Estimates for ideal, clean interfaces

compound, theory, remark, work of interfacial separation [J/m^2]
NdMg2 (111)/hexagonal GaN (0001)B, surrogate r²SCAN+rVV10, this method failed a lab check: work of separation, 3.62
Cd (0001)/Ti3Al (20-21), surrogate r²SCAN+rVV10, -, 2.4
K2PtS2 (011)/BAs (110), surrogate r²SCAN+rVV10, -, 0.33
Pt (111)/YSi (010), surrogate r²SCAN+rVV10, -, 3.95
CuInO2 (01-12)/V2O5 (001), surrogate r²SCAN+rVV10, -, 0.53
Rh (100)/Zr3Ge (100), surrogate r²SCAN+rVV10, -, 5.18
Fd-3m NdMg2(111) on F-43m InAs(110), surrogate r²SCAN+rVV10, this method failed a lab check: work of separation, 1.86
Co2MnGa (110)/NaBr (110), surrogate r²SCAN+rVV10, this method failed a lab check: work of separation, 0.74
Sb2S3 (100)/AgCl (100), surrogate r²SCAN+rVV10, -, 0.43
CrB (111)/V3B2 (110), surrogate r²SCAN+rVV10, -, 5.35
Pnnm NiSb2(010) on Pca21 HfO2(100), surrogate r²SCAN+rVV10, this method failed a lab check: work of separation, 0.43
IrGe (001)/Ni3C (11-23), surrogate r²SCAN+rVV10, -, 3.32